The numbers that follow are not calculations or measurements: all are machine-learned estimates of what the specified method would give. Some random noise has been added.

Based on ML-HSE06, the pairing energy (isolated neutral defects minus neutral pair, positive if bound) for a single Ru atom replacing Cd and the Na interstitial in adjacent positions in the CdTe (F-43m) lattice is estimated at 0.6 eV.
In the ML-HSE06 description of the first-neighbour pair formed by a vacancy on the Cu sublattice and the Pd-on-Cu substitution in cuprite Cu2O, the neutral-pair binding energy is about 1.3 eV.
Based on ML-HSE06, the defect binding energy (pair and separate parts all uncharged, positive means bound) for the nearest-neighbour configuration of a single H atom replacing O and the Mg_Sn substitutional defect in rutile SnO2 is estimated at about 1.3 eV.
For the nearest-neighbour configuration of an adsorbed Sc atom and one W atom adsorbed on the sheet in monolayer MoS2, ML-HSE06 gives the neutral-pair binding energy as about 2.7 eV.
